Machine-learning estimates for materials that may not exist

Compound, Symmetry, Method, Static dielectric constant
Sr2GaN2I, P21/m, ML-DFT-r2SCAN, 12.2